# Approximate values from a learned model for materials that may not exist (not calculations)

triclinic C18H20P4S8 [P-1, #2] was studied in ML-r2SCAN+rVV10, where its hole effective mass equals 6.2 m_0.

trigonal SrP2O6 [P-31m, #162] was studied in ML-r2SCAN, averaged at 300 K, over all directions, where its average effective mass of holes equals 3.5 m_0.

Within ML-r2SCAN, AgPTeO6 [P-31c] is found to have a hole effective mass of 1.89 m_0.

Within ML-r2SCAN, rhombohedral Ba2MgMo3O12 [R-3m, #166] is found to have a hole effective mass of 3.5 m_0.

orthorhombic YRhWO6 [Pna2_1, #33] was studied in ML-r2SCAN, where its hole effective mass equals 4.8 m_0.

Within ML-r2SCAN, orthorhombic Ba4GaON3 [Pbca, #61] is found to have a hole effective mass of 2.78 m_0.

monoclinic Cs3BS3 [P2_1/m, #11] was studied in ML-r2SCAN+rVV10, where its hole effective mass equals 4.3 m_0.

FrHBr2 [C2/c] was studied in ML-r2SCAN+rVV10, where its hole effective mass equals 3.6 m_0.

monoclinic ErO(OH) [P2_1/m, #11] was studied in ML-r2SCAN, where its hole effective mass equals 1.48 m_0.

trigonal NiSbAsO6 [P-31c, #163] was studied in ML-r2SCAN, where its hole effective mass equals 5.6 m_0.

Within ML-r2SCAN+rVV10, triclinic SbSe5F [P1, #1] is found to have a hole effective mass of 0.91 m_0.

Within ML-r2SCAN, Y2Mg2O5 [R-3] is found to have a hole effective mass of 2.34 m_0.

monoclinic Y5As2O10I [C2/m, #12] was studied in ML-r2SCAN, where its hole effective mass equals 4.0 m_0.

orthorhombic RaLu2PdO5 [Immm, #71] was studied in ML-r2SCAN+U, where its hole effective mass equals 1.98 m_0.

Within ML-r2SCAN+rVV10, triclinic C21H18Si [P-1, #2] is found to have a hole effective mass of 8.3 m_0.

trigonal Mn6Sb2S9 [P-31m, #162] was studied in ML-r2SCAN+rVV10, where its hole effective mass equals 0.94 m_0.

Within ML-r2SCAN+rVV10, monoclinic Mg3AsP [P2_1/c, #14] is found to have a hole effective mass of 0.74 m_0.

Within an ML model of a calculation of effective masses (r2SCAN on HSE06's structure, without spin-orbit coupling), monoclinic CaAl4O7 [C2/c, #15] is found to have an average effective mass of holes of 2.42 m_0.

monoclinic C5F5BBrPO2 [P2_1/c, #14] was studied in ML-r2SCAN+rVV10, where its hole effective mass equals 6.5 m_0.

monoclinic IrTiBr6 [C2/m, #12] was studied in ML-r2SCAN+U+rVV10, where its hole effective mass equals 3.19 m_0.

Within ML-r2SCAN, tetragonal BeAs2O6 [P4_2/mnm, #136] is found to have a hole effective mass of 1.45 m_0.

Within ML-r2SCAN+rVV10, Rb3ScSb2 [Ibam] is found to have a hole effective mass of 0.86 m_0.

monoclinic Cd2HgTeSe2S3 [Pm, #6] was studied in ML-r2SCAN+rVV10, where its hole effective mass equals 0.76 m_0.

Within ML-r2SCAN, ZnTi(AuO3)2 [P21/c] is found to have a hole effective mass of 2.34 m_0.